| Crystal | Space group | Case | Functional | VBM depth below vacuum [eV] |
|---|---|---|---|---|
| Hf3TiO8 | Cm | (10-1) surface, from the bulk band edges | ML-r2SCAN | 6.7 |
| NH4AgMoSe4 | I-4 | (100) facet, from the bulk band edges | ML-r2SCAN+rVV10 | 5.6 |
| CaZn2N2 | P-3m1 | (0001) facet, from the bulk band edges | ML-HSE06 | 4.3 |
| NaTlPt2I8Cl4 | Pmm2 | (010) surface, from the bulk band edges | ML-r2SCAN+rVV10 | 6.5 |
| lead carbonate | P2/c | (010) facet, from the bulk band edges | ML-HSE06 | 7.1 |
| Sr3(BO3)As | P63/mmc | (0001) surface, from the bulk band edges | ML-HSE06 | 5.8 |
| YSb7(PO4)8 | Cm | (110) surface, from the bulk band edges | ML-r2SCAN | 7.2 |
| Cu2InFeO5 | P63/mmc | (11-20) facet, from the bulk band edges | ML-r2SCAN | 5.2 |
| Na2MgThS4 | I-4 | (110) facet, from the bulk band edges | ML-r2SCAN | 5.7 |
| Ca2NBr | R-3m | (10-11) surface, from the bulk band edges | ML-r2SCAN | 4.4 |
| CaGaO(BO3) | Ccc2 | (110) facet, from the bulk band edges | ML-r2SCAN | 6.5 |
| antimony trisulfide | Pnma | (101) facet, from the bulk band edges | ML-r2SCAN+rVV10 | 5.9 |
| Sc3NiAlS7 | P63 | (10-10) facet, from the bulk band edges | ML-r2SCAN | 6.1 |
| CaY2TiO6 | P21/c | (10-2) surface, from the bulk band edges | ML-r2SCAN | 5.6 |
| ZrTa2O7 | P-1 | (100) facet, from the bulk band edges | ML-r2SCAN | 8.0 |
| CdAu2F12 | C2/c | (001) facet, from the bulk band edges | ML-HSE06 | 11.4 |